Output of a DFT surrogate for possibly hypothetical materials (not first-principles results)

* TiV on top of amorphous HfO₂, with 2 O/nm² at the interface: ML-DFT (r2SCAN) (remark: a learned potential made the glass; this method failed a lab check) effective workfunction Φ_eff 3.63 eV
* monoclinic In₂TlRbSSe₃ (#5): ML-r2SCAN+rVV10 predicted bandgap energy 2.20 eV